Machine-learning estimates, not calculations

* interface between Rh(001) and Ta₃N₅(011): ML-r²SCAN+rVV10 (remark: this method failed its lab check) interface separation energy 2.57 J/m²